Estimates, from a fitted model

For each compound: ML-estimated energy gap [eV]; ML-estimated static dielectric constant; ML-estimated thermal conductivity [W/(m K)]
Ga₀.₈₃₂In₀.₁₆₈As₀.₂Sb₀.₈: 0.58 16 4.9
MnGa₁.₉₅Sc₀.₀₅O₄ (manganese gallium scandium oxide): 3.6 10 7.0
AuI₀.₀₁Br₂.₉₉: 1.4 7.0 0.63
Cu₂Zn₀.₅₄Cd₀.₄₆SnS₄: 1.4 11 2.8
HgPSI3: 2.1 10 0.49
CoF1.9Cl0.1: 5.3 5.9 3.7
Rb₂AgPS₃.₆O₀.₄: 2.7 7.9 0.40
I4132 Ca3PI2.9F0.1: 2.8 9 1.1
Tc0.99Te0.01O2: 0.50 25 13
Tb₀.₉₇Er₀.₀₃InO₃ (terbium erbium indium oxide): 3.8 14 5.3
Ce₀.₇₄Gd₀.₂₆ScO₃ (cerium gadolinium scandium oxide): 3.4 23 2.8
Na₂In₁.₇Sb₀.₃SiS₆ (Cc, no. 9): 3.1 9 1.0
HoInPb₂O₅ (holmium indium lead oxide): 2.8 33 1.6
K₀.₁Na₀.₉NbO₃ (potassium sodium niobium oxide) (R3c, no. 161): 3.5 55 2.8
Cs₂AgBi₀.₅₁Sb₀.₄₉Br₆: 2.1 13 0.33
YCs₄ErTe₅ (yttrium cesium erbium telluride): 2.1 9 0.51